Approximate values: calculated results with some random noise added.

System: ZrNI on MoSi2N4; functional: approximate r²SCAN+rVV10 with HSE06 band edges; CBO (ZrNI − MoSi₂N₄): -0.8 eV.
The value we adopt for the approximate HSE06 association energy for neutral defects (isolated defects minus complex) of Bi on Si's site next to a vacancy of Si in diamond cubic Si (Fd-3m) is about 2.34 eV.
Our approximate r²SCAN estimate of the migration barrier for 3D diffusion for Hfᵢ migration in zinc-blende CdTe (4+ charge state) is 1.91 eV.
In this work, the unrelaxed W_sep for a Bi (011̄2) contact to monolayer GaS at the approximate r²SCAN+rVV10 level is about 0.89 J m-2.
Approximate r²SCAN+rVV10 predicts the W_sep for cubic GeTe (111) grown on Ag₂BaSnSe₄ (010) to be 0.5 J m-2.
The predicted CBO (GaN − CdSe) for a cubic GaN (100)/hexagonal CdSe (101̄0) junction, using approximate r²SCAN+rVV10 with HSE06 band edges, is 0.15 eV.
Approximate r²SCAN predicts the energy of segregation from the silicon interior to the interface for a substitutional Al impurity (Ge or Si site) at the Si₀.₅Ge₀.₅-on-Si(001) interface (0.84×10¹⁴ atoms/cm²) (remark: the alloy is an ordered stand-in) to be about -0.36 eV.
[approximate HSE06] The (+2/+1) CTL above the VBM for the N-Sn pair (N_{O}–Sn_{Si}) in α-quartz SiO₂ (P3₂21) (remark: the host may rearrange around N_O–Sn_Si(+2)) is about 0.92 eV.
The approximate r²SCAN+rVV10 with HSE06 band edges data give the VBO (CdI₂ − TiNBr) for a TiNBr/CdI₂ van der Waals heterostructure (remark: this method failed a lab check: barrier for holes) as 0.65 eV.
